These calculated values have been blurred a little, so none is exact.

Checked the approximate DFT (r2SCAN) trap level Et − Ev (0/+1) for the Zr-Ca pair (Zr_Al–Ca_Al) in α-Al₂O₃ and got -0.09 eV.
Modelling the P-N pair (P_Si–N_O) in hafnon (HfSiO₄) (remark: N_O–P_Si(+6) may not be converged; N_O–P_Si(+5) may not be converged; the host may rearrange around N_O–P_Si(+6)) with approximate hybrid DFT (HSE06), one finds that the trap level Et − Ev (+5/+6) is 0.6 eV.
For the F-Al pair (F_O–Al_Ge) in quartz-type GeO₂ (remark: Al_Ge–F_O(-2) is lower with its parts further apart), the approximate DFT (r2SCAN) trap level Et − Ev (-2/0) is about 4.44 eV.
Entry for the O-H pair (Oᵢ–Hᵢ) in m-HfO₂: approximate PBE0 trap level Et − Ev (-3/-1) = about 4.44 eV.
The entry for S vacancy in zinc-blende ZnS (F-43m) records the approximate hybrid DFT (HSE06) trap level Et − Ev (-2/-1) as about 3.26 eV.
For the C-C pair (C_Al–C_Al) in alpha-Al₂O₃ (remark: the host may rearrange around C_Al–C_Al(0); C_Al–C_Al(0) may not be converged), the approximate PBE0 trap level Et − Ev (0/+2) is 3.6 eV.
Approximate DFT (r2SCAN) | La on Al's site next to interstitial H in α-Al2O3 (R-3c) (remark: the host may rearrange around La_Al–H_i(+3)) | trap level Et − Ev (+2/+3) | about -0.8 eV
Within the approximate DFT (r2SCAN) approximation, the trap level Et − Ev (0/+1) for the vacancy-Y pair (Va_Ca–Y_Ca) in CaF₂ (Fm3̄m) (remark: the host may rearrange around Y_Ca–v_Ca(+1)) takes the value about -0.06 eV.
Note on B on Be's site next to Li on Be's site in wurtzite BeO (P63mc) (remark: some electrons of B_Be–Li_Be(-4) may be the host's own; B_Be–Li_Be(-4) may not be converged): trap level Et − Ev (-4/-2) with approximate PBE0 is about 9.5 eV.
Q: What is the approximate hybrid DFT (HSE06) trap level Et − Ev (0/+1) for the vacancy-F pair (Va_O–F_O) in HfZrO₄ (Pc, ordered alloy structure)? A: 5.16 eV.
When the Li-Li pair (Li_Mg–Li_Mg) in MgO is treated with approximate PBE0, the trap level Et − Ev (-2/-1) is about 1.56 eV.
Based on approximate hybrid DFT (HSE06), the trap level Et − Ev (0/+1) for a vacancy of Be next to interstitial H in wurtzite BeO (P63mc) is estimated at 1.05 eV.
For the Li-B pair (Li_Mg–B_Mg) in MgO, the trap level Et − Ev (0/+1) expected from approximate hybrid DFT (HSE06) is about -0.13 eV.
For the S-Al pair (S_O–Al_Si) in low quartz (SiO₂) (remark: Al_Si–S_O(+3) may not be converged), approximate DFT (r2SCAN) gives the trap level Et − Ev (+2/+3) as about -0.6 eV.
If you need the trap level Et − Ev (+1/+2) for La on Zr's site next to a vacancy of O in HfZrO4 (Pc, an ordered alloy), approximate hybrid DFT (HSE06) gives 0.05 eV.
[approximate DFT (r2SCAN)] The trap level Et − Ev (+2/+4) for a N-on-O substitution (N_O) in cubic Sc₂O₃ is 0.66 eV.
In this work, the trap level Et − Ev (+1/+2) for the O-Ge pair (Oᵢ–Ge_Si) in 4H-SiC (remark: at or just beyond a band edge in HSE06) at the approximate hybrid DFT (HSE06) level is -0.30 eV.
